Calculated results with some random noise added

Calculations on Si on Ge's site next to interstitial F in diamond-cubic Ge (Fd-3m) with approximate HSE06 yield a pairing energy (Fermi level at the valence band maximum, isolated defects minus complex) of 0.74 eV.
With approximate HSE06, we obtain for Mg on Hf's site next to Ta on Hf's site in HfZrO4 (Pc) (an ordered alloy) (remark: some electrons of Mg_Hf–Ta_Hf(-5) may be the host's own; Mg_Hf–Ta_Hf(-5) may not be converged; some electrons of Ta_Hf(-3) may be the host's own) a pairing energy ($\mathrm{Mg_{Hf}}$′′ + $\mathrm{Ta_{Hf}}$′′′ ⇌ ($\mathrm{Mg_{Hf}}$–$\mathrm{Ta_{Hf}}$)′′′′′, isolated defects minus complex) of -0.53 eV.
With approximate HSE06, we obtain for the complex formed by silicon-site beryllium and silicon-site beryllium ($\mathrm{Be_{Si}}$–$\mathrm{Be_{Si}}$) in 4H-SiC (remark: Be_Si–Be_Si(-4) may not be converged; Be_Si–Be_Si can rearrange into a lower defect) a pairing energy ($\mathrm{Be_{Si}}$′′ + $\mathrm{Be_{Si}}$′′ ⇌ ($\mathrm{Be_{Si}}$–$\mathrm{Be_{Si}}$)′′′′, isolated defects minus complex) of -1.9 eV.
Calculations on the complex formed by a substitutional germanium dopant and a substitutional boron dopant ($\mathrm{Ge_{C}}$–$\mathrm{B_{C}}$) in cubic C (Fd-3m) with approximate HSE06 yield a pairing energy (Fermi level in the middle of the gap, isolated defects minus complex) of -0.99 eV.
Calculations on the complex formed by oxygen-site nitrogen and aluminum-site gallium ($\mathrm{N_{O}}$–$\mathrm{Ga_{Al}}$) in sapphire (Al$_{2}$O$_{3}$) with approximate HSE06 yield a pairing energy ($\mathrm{Ga_{Al}}^{×}$ + $\mathrm{N_{O}}^{••}$ ⇌ ($\mathrm{Ga_{Al}}$–$\mathrm{N_{O}}$)$^{••}$, isolated defects minus complex) of -0.26 eV.
With approximate HSE06, we obtain for the complex formed by the hydrogen interstitial and gallium-site beryllium ($\mathrm{H_{i}}$–$\mathrm{Be_{Ga}}$) in wurtzite GaN (P6$_{3}$mc) a pairing energy ($\mathrm{Be_{Ga}}$′ + $\mathrm{H_{i}}^{•}$ ⇌ ($\mathrm{Be_{Ga}}$–$\mathrm{H_{i}}$)$^{×}$, isolated defects minus complex) of 1.98 eV.
With approximate HSE06, we obtain for Sr on La's site next to a vacancy of O in hexagonal La2O3 (P-3m1) a pairing energy (neutral pair from neutral constituents, isolated defects minus complex) of 4.31 eV.
With approximate HSE06, we obtain for the complex formed by hafnium-site yttrium and hafnium-site niobium ($\mathrm{Y_{Hf}}$–$\mathrm{Nb_{Hf}}$) in monoclinic HfO$_{2}$ (P2$_{1}$/c) a pairing energy ($\mathrm{Nb_{Hf}}^{•}$ + $\mathrm{Y_{Hf}}^{×}$ ⇌ ($\mathrm{Nb_{Hf}}$–$\mathrm{Y_{Hf}}$)$^{•}$, isolated defects minus complex) of 0.32 eV.
Calculations on the complex formed by a substitutional phosphorus dopant and a substitutional bismuth dopant ($\mathrm{P_{Si}}$–$\mathrm{Bi_{Si}}$) in diamond cubic Si (Fd-3m) with approximate HSE06 yield a pairing energy ($\mathrm{Bi_{Si}}^{•}$ + $\mathrm{P_{Si}}^{•}$ ⇌ ($\mathrm{Bi_{Si}}$–$\mathrm{P_{Si}}$)$^{••}$, isolated defects minus complex) of -0.49 eV.
With approximate HSE06, we obtain for the complex formed by a vacancy on the lanthanum sublattice and lanthanum-site strontium ($\mathrm{V_{La}}$–$\mathrm{Sr_{La}}$) in rhombohedral perovskite LaAlO$_{3}$ (remark: Sr_La–v_La(+1) has rearranged away from the named sites; the host may rearrange around Sr_La–v_La(+1); a lower state of Sr_La–v_La(+1) may be missing) a pairing energy ($\mathrm{Sr_{La}}^{×}$ + $\mathrm{V_{La}}^{•}$ ⇌ ($\mathrm{Sr_{La}}$–$\mathrm{V_{La}}$)$^{•}$, isolated defects minus complex) of 1.24 eV.
With approximate HSE06, we obtain for the complex formed by zirconium-site tantalum and zirconium-site aluminum ($\mathrm{Ta_{Zr}}$–$\mathrm{Al_{Zr}}$) in monoclinic ZrO$_{2}$ (P2$_{1}$/c) a pairing energy (Fermi level at the conduction band minimum, isolated defects minus complex) of -0.11 eV.
Calculations on the complex formed by oxygen-site nitrogen and silicon-site germanium ($\mathrm{N_{O}}$–$\mathrm{Ge_{Si}}$) in α-quartz SiO$_{2}$ with approximate HSE06 yield a pairing energy (Fermi level at the conduction band minimum, isolated defects minus complex) of -0.15 eV.
With approximate HSE06, we obtain for the complex formed by a nitrogen self-interstitial and aluminum-site scandium ($\mathrm{N_{i}}$–$\mathrm{Sc_{Al}}$) in 2H-AlN a pairing energy ($\mathrm{Sc_{Al}}^{×}$ + $\mathrm{N_{i}}^{×}$ ⇌ ($\mathrm{Sc_{Al}}$–$\mathrm{N_{i}}$)$^{×}$, isolated defects minus complex) of 0.74 eV.
Calculations on the complex formed by a vacancy on the nitrogen sublattice and nitrogen-site carbon ($\mathrm{V_{N}}$–$\mathrm{C_{N}}$) in orthorhombic Si$_{2}$N$_{2}$O (Cmc2$_{1}$) with approximate HSE06 (remark: C_N–v_N can rearrange into a lower defect; v_N can rearrange into a lower defect) yield a pairing energy ($\mathrm{C_{N}}$′ + $\mathrm{V_{N}}$′ ⇌ ($\mathrm{C_{N}}$–$\mathrm{V_{N}}$)′′, isolated defects minus complex) of -0.37 eV.
Calculations on the complex formed by oxygen-site carbon and gallium-site aluminum ($\mathrm{C_{O}}$–$\mathrm{Al_{Ga}}$) in beta-Ga$_{2}$O$_{3}$ (C2/m) with approximate HSE06 (remark: Al_Ga–C_O(+2) has rearranged away from the named sites; the host may rearrange around Al_Ga–C_O(+2); the host may rearrange around C_O(+2)) yield a pairing energy ($\mathrm{Al_{Ga}}^{×}$ + $\mathrm{C_{O}}^{••}$ ⇌ ($\mathrm{Al_{Ga}}$–$\mathrm{C_{O}}$)$^{••}$, isolated defects minus complex) of -0.42 eV.
With approximate HSE06, we obtain for the complex formed by selenium-site oxygen and tungsten-site niobium ($\mathrm{O_{Se}}$–$\mathrm{Nb_{W}}$) in 2H-WSe$_{2}$ (P6$_{3}$/mmc) a pairing energy (Fermi level at the valence band maximum, isolated defects minus complex) of 0.1 eV.